Properties predicted by machine learning for real and hypothetical materials (not first-principles results).

[ML-r2SCAN meta-GGA] NaSi₃N₄ (space group Pbcn): shear modulus μ = 115 GPa
[ML-r²SCAN+rVV10] Ba₁₄Sr₂₁Nb₃P₂O₄₀ (space group Cm): shear modulus μ = 44.4 GPa
[ML-r2SCAN meta-GGA] intermetallic Y₅Co₄Ir (space group P4/mmm): shear modulus μ = 49 GPa
[ML-r2SCAN meta-GGA] intermetallic In₁₅Co (space group Pnma): shear modulus μ = 10.8 GPa